These calculated values have been blurred a little, so none is exact

corundum (Al2O3), 1NN complex of Ge occupying one Al site with substitutional C on the Al site; approximate HSE06; binding energy of the pair in charge state +2 0.24 eV
sinoite (Si2N2O), vacancy on the Si site beside substitutional O on the N sublattice; approximate HSE06 (remark: O_N–v_Si can rearrange into a lower defect; v_Si can rearrange into a lower defect); pair binding energy at total charge 0 3.04 eV
hafnon (HfSiO4), single N atom replacing O paired with one Al atom in place of a host Si atom at nearest-neighbour distance; approximate HSE06 (remark: the host may rearrange around Al_Si–N_O(+2)); transition level below conduction band (+3/+2) 5.33 eV
zinc-blende GaAs, As_Ga-S_As complex; approximate HSE06; binding energy (positive if they attract) (As_Ga(0) + S_As(+1) → As_Ga–S_As(+1)) 0.93 eV
YOF in R-3m, migration of interstitial Ga, rhombohedral, charge +3; approximate HSE06 (remark: In r2SCAN a form with the displaced host atom further from the guest, or the host further rearranged, lies up to 0.4 eV below the lowest compact form; In r2SCAN the search met a form with two or more host atoms on other elements' sites, 2.1 eV under the path's top); diffusion barrier (within the (0 0 1) plane) 1.78 eV
alpha-quartz SiO2, H_i interstitial next to an O interstitial; approximate HSE06; binding energy associated with H_i(+1) + O_i(-1) → H_i–O_i(0) 2.44 eV
HfO2 in Pca21, mobile interstitial Ni carrying total charge +2, polar orthorhombic, unpaired electrons: 2; approximate r2SCAN; migration barrier (along [0 0 1]) 1.68 eV
β-Si3N4, C on N's site next to Ti on Si's site; approximate HSE06; binding energy of the -1 complex -0.15 eV